Machine-learning estimates, not calculations

NbN(10-10) (P-6m2)/TiW(100) (Fd-3m) [bcc (100)] stack
functional: estimated r²SCAN+rVV10
work of separation: 3.69 J/m²

FeCo(110) (Pm-3m)/Zr2Si(101) (I4/mcm) stack
functional: estimated r²SCAN+rVV10
work of separation: 3.52 J/m²

Ti5Te4(110) (I4/m)/Mn2Au(001) (I4/mmm) stack
functional: estimated r²SCAN+rVV10
work of separation: 1.56 J/m²

Y(0001) on ZrN(110) (rock salt structure)
functional: estimated r²SCAN+rVV10
remark: this method has passed no lab check, and failed one on pairs that react
work of separation: 3.47 J/m²

ZnAl2S4(110) (Fd-3m)/Sr2SnS4(010) (Ama2) stack
functional: estimated r²SCAN+rVV10
work of separation: 0.65 J/m²

PrHg(100) (Pm-3m)/PtSe2(0001) (P-3m1) stack
functional: estimated r²SCAN+rVV10
work of separation: 2.41 J/m²

Sr(111) coating on HfSi2(101)
functional: estimated r²SCAN+rVV10
remark: this method has passed no lab check, and failed one on pairs that react
work of separation: 1.83 J/m²

BN(0001) (P63/mmc)/HfGeO4(103) (I41/a) stack
functional: estimated r²SCAN+rVV10
work of separation: 0.42 J/m²

SrCaSn(100) (Pnma)/ZnGeN2(100) (Pna21) stack
functional: estimated r²SCAN+rVV10
work of separation: 1.83 J/m²

ZrIr3(100) (Pm-3m)/Zn(0001) (P63/mmc) stack
functional: estimated r²SCAN+rVV10
work of separation: 3.85 J/m²

Cu6Sn5(001) (C2/c)/NbP(101) (I41md) stack
functional: estimated r²SCAN+rVV10
work of separation: 2.5 J/m²

InGaAs2(100) (P-4m2) [zincblende (110)]/BaSnO3(110) (Pm-3m) stack
functional: estimated r²SCAN+rVV10
work of separation: 1.37 J/m²

Cu(111) coating on Y-terminated YB2(0001)
functional: estimated r²SCAN+rVV10
remark: this method has passed no lab check, and failed one on pairs that react
work of separation: 2.96 J/m²

Fm-3m Ag(100) on Pnma SnS(100)
functional: estimated r²SCAN+rVV10
remark: this method failed a lab check: work of separation
work of separation: 0.88 J/m²

CrB4(101) (Pnnm)/SnO2(100) (P42/mnm) stack
functional: estimated r²SCAN+rVV10
remark: this method failed a lab check: work of separation
work of separation: 2.14 J/m²

P42/mnm Ti2N(111) on Fm-3m Ag(100)
functional: estimated r²SCAN+rVV10
work of separation: 2.81 J/m²

HfO2(010) (Pbca)/PbF2(111) (Fm-3m) stack
functional: estimated r²SCAN+rVV10
work of separation: 1.78 J/m²

BaPd(010) (Cmcm)/YNi2(100) (Fd-3m) stack
functional: estimated r²SCAN+rVV10
work of separation: 1.59 J/m²

PdGa(111) (P213)/TiSi2(010) (Cmcm) stack
functional: estimated r²SCAN+rVV10
work of separation: 3.29 J/m²

Sc5Si3(0001) (P63/mcm)/NiSb(0001) (P63/mmc) stack
functional: estimated r²SCAN+rVV10
work of separation: 3.35 J/m²

Na(100) (Im-3m)/V8N(100) (P42/mnm) stack
functional: estimated r²SCAN+rVV10
work of separation: 1.34 J/m²

LaMg2(111) (Fd-3m)/CoSn2(110) (I4/mcm) stack
functional: estimated r²SCAN+rVV10
work of separation: 2.35 J/m²

Mo5Si3(100) (I4/mcm)/Pt(111) (Fm-3m) stack
functional: estimated r²SCAN+rVV10
work of separation: 4.87 J/m²

LiI(100) (Fm-3m)/MgSb2O6(100) (P42/mnm) stack
functional: estimated r²SCAN+rVV10
work of separation: 0.47 J/m²